Task: estimate the ML-r2SCAN, quasi-harmonic to first order result for Ni2PtCu in C2/m, monoclinic.
Answer: mean linear thermal expansion at 300 K by r2SCAN 11.8 10⁻⁶/K

Task: estimate the ML-r2SCAN, quasi-harmonic to first order result for BiB3S2F10 in P1.
Answer: mean linear thermal expansion at 300 K by r2SCAN 26.2 10⁻⁶/K

Task: estimate the ML-r²SCAN result for Sr8Bi4H2O in I4/mmm, tetragonal.
Answer: mean linear thermal expansion at 300 K 16.9 ppm/K

Task: estimate the ML-r2SCAN, quasi-harmonic to first order result for PbSi9O20 in I-4, tetragonal.
Answer: mean linear thermal expansion at 300 K by r2SCAN 6.5 10⁻⁶/K

Q: What does ML-r²SCAN give for Hf7Si3Pt3 in Cm, monoclinic?
A: The mean linear thermal expansion at 300 K is 7.9 ppm/K.

Task: estimate the ML-r2SCAN, quasi-harmonic to first order result for Hf3ZrNb2Ga2 in Pmmm.
Answer: mean linear thermal expansion at 300 K by r2SCAN 8.0 10⁻⁶/K

Task: estimate the ML-r2SCAN, quasi-harmonic to first order result for Bi2Te6As4Se3 in P-1, triclinic.
Answer: mean linear thermal expansion at 300 K by r2SCAN 18.0 10⁻⁶/K

Q: What does ML-r²SCAN give for DySc3Si2Hg2Pt2 in R-3, rhombohedral?
A: The mean linear thermal expansion at 300 K is 11.1 ppm/K.

Q: What does ML-r2SCAN, quasi-harmonic to first order give for ZnB2S4 in I-4, tetragonal?
A: The mean linear thermal expansion at 300 K by r2SCAN is 6.9 10⁻⁶/K.

Task: estimate the ML-r²SCAN result for MgTi2AgW2C2 in P63/mmc, hexagonal.
Answer: mean linear thermal expansion at 300 K 7.5 ppm/K

Task: estimate the ML-r2SCAN, quasi-harmonic to first order result for Hf2Cu in I4/mmm, tetragonal.
Answer: mean linear thermal expansion at 300 K by r2SCAN 8.3 10⁻⁶/K

Q: What does ML-r2SCAN, quasi-harmonic to first order give for ZnAl4 in I4/m?
A: The mean linear thermal expansion at 300 K by r2SCAN is 19.6 10⁻⁶/K.

Task: estimate the ML-r2SCAN+rVV10, quasi-harmonic to first order result for NaAlSi5 in Cmc21, orthorhombic.
Answer: mean linear thermal expansion at 300 K by r2SCAN 8.9 10⁻⁶/K

Q: What does ML-r²SCAN give for iron digermanide in P6222, hexagonal?
A: The mean linear thermal expansion at 300 K is 16.3 ppm/K.

Task: estimate the ML-r²SCAN result for Zr8B8CN3 in P2/m, monoclinic.
Answer: mean linear thermal expansion at 300 K 5.9 ppm/K

Q: What does ML-r2SCAN, quasi-harmonic to first order give for TiZnIn in P63/mmc, hexagonal?
A: The mean linear thermal expansion at 300 K by r2SCAN is 13.5 10⁻⁶/K.

Q: What does ML-r2SCAN, quasi-harmonic to first order give for IrZn2 in Pnma, orthorhombic?
A: The mean linear thermal expansion at 300 K by r2SCAN is 11.9 10⁻⁶/K.

Q: What does ML-r2SCAN, quasi-harmonic to first order give for NbNiMo in Pnma?
A: The mean linear thermal expansion at 300 K by r2SCAN is 7.0 10⁻⁶/K.

Q: What does ML-r2SCAN, quasi-harmonic to first order give for La5Te4 in R-3, rhombohedral?
A: The mean linear thermal expansion at 300 K by r2SCAN is 11.7 10⁻⁶/K.

Task: estimate the ML-r2SCAN, quasi-harmonic to first order result for SrIr6Ga4 in P6/mmm, hexagonal.
Answer: mean linear thermal expansion at 300 K by r2SCAN 8.3 10⁻⁶/K

Task: estimate the ML-r²SCAN result for CaCuIn in P-62m.
Answer: mean linear thermal expansion at 300 K 18.6 ppm/K

Q: What does ML-r²SCAN give for Nb11Sn2GeB4 in Pmmm?
A: The mean linear thermal expansion at 300 K is 6.5 ppm/K.

Q: What does ML-r²SCAN give for YRh4 in P4/mbm, tetragonal?
A: The mean linear thermal expansion at 300 K is 9.5 ppm/K.

Task: estimate the ML-r2SCAN, quasi-harmonic to first order result for La2Sn2O7 in Fd-3m.
Answer: mean linear thermal expansion at 300 K by r2SCAN 7.2 10⁻⁶/K